Calculated results with some random noise added

1. wurtzite GaN in P63mc, interstitial H next to interstitial N: approximate hybrid DFT (HSE06) binding energy (positive if they attract) (H_i(+1) + N_i(+1) → H_i–N_i(+2)) -0.07 eV
2. Cu2O in Pn-3m, N on O's site next to Zn on Cu's site: approximate hybrid DFT (HSE06) binding energy (positive if they attract) (Fermi level at the conduction band's bottom) 0.35 eV
3. baddeleyite-type HfO2, Ba–Al complex (Ba_Hf–Al_Hf): approximate hybrid DFT (HSE06) (remark: the host may rearrange around Al_Hf–Ba_Hf(0); the host may rearrange around Ba_Hf(0)) binding energy (positive if they attract) (Al_Hf(0) + Ba_Hf(0) → Al_Hf–Ba_Hf(0)) 1.72 eV
4. wurtzite ZnO in P63mc, No. 186, Cl–Ag complex (Cl_O–Ag_Zn): approximate hybrid DFT (HSE06) binding energy (positive if they attract) (Ag_Zn(-1) + Cl_O(+1) → Ag_Zn–Cl_O(0)) 0.92 eV
5. monoclinic Ga2O3, Ti–Al complex (Ti_Ga–Al_Ga): approximate hybrid DFT (HSE06) binding energy (positive if they attract) (Al_Ga(0) + Ti_Ga(+1) → Al_Ga–Ti_Ga(+1)) 0.12 eV
6. HfZrO4 in Pc, Sr on Hf's site next to a vacancy of O, an ordered alloy: approximate hybrid DFT (HSE06) binding energy (positive if they attract) (Sr_Hf(-2) + v_O(-2) → Sr_Hf–v_O(-4)) -0.06 eV
7. 2H-MoS2 in P63/mmc, Cl on S's site next to N on S's site: approximate hybrid DFT (HSE06) binding energy (positive if they attract) (Cl_S(0) + N_S(-1) → Cl_S–N_S(-1)) 0.53 eV
8. BN in F-43m, No. 216, vacancy–Mg complex (V_B–Mg_B): approximate hybrid DFT (HSE06) (remark: Mg_B–v_B(-4) may not be converged; Mg_B–v_B can rearrange into a lower defect; v_B(-3) may not be converged) binding energy (positive if they attract) (Mg_B(-1) + v_B(-3) → Mg_B–v_B(-4)) -1.95 eV